Learned estimates of DFT results for possibly hypothetical materials (not calculations):

crystal; symmetry; method; r²SCAN bandgap including SOC [eV]
ZrH2Te; R-3; ML-r2SCAN + SOC; 0.44
KInP2O7; P21/c; ML-r2SCAN + SOC; 4.88
TlSSe6; Pca21; ML-r2SCAN + SOC; 1.03
Ba4Te3S; Pmmm; ML-r2SCAN + SOC; 1.70